BaSr2Te2 (Cmc21, no. 36) | ML-r2SCAN+rVV10 | VLT (10 nm film) 78.0 %
Y2Bi7In (P-4m2, no. 115) | ML-r2SCAN | VLT (10 nm film) 17.5 %
CrHgNbF2 (P4/mmm) | ML-r2SCAN | VLT (10 nm film) 38.4 %
Ti3Pd2Au4 (C2/m, no. 12) | ML-r2SCAN | VLT (10 nm film) 22.2 %
NdCu4Al8 (I4/mmm, no. 139) | ML-r2SCAN | VLT (10 nm film) 12.5 %
Mg5Zn10Ga2Cu2 (Pmma, no. 51) | ML-r2SCAN | VLT (10 nm film) 12.3 %
BaPd (Amm2, no. 38) | ML-r2SCAN | VLT (10 nm film) 37.1 %
Nb2ScInN (P4/mmm) | ML-r2SCAN | VLT (10 nm film) 19.8 %
SrLaSb (P4/nmm) | ML-r2SCAN+rVV10 | VLT (10 nm film) 45.2 %
Nb2AuPt6 (C2/m, no. 12) | ML-r2SCAN | VLT (10 nm film) 13.5 %
Zn9Rh7 (Pm-3m, no. 221) | ML-r2SCAN | VLT (10 nm film) 28.9 %
La2Ru2Zn2C (C2/m, no. 12) | ML-r2SCAN | VLT (10 nm film) 23.5 %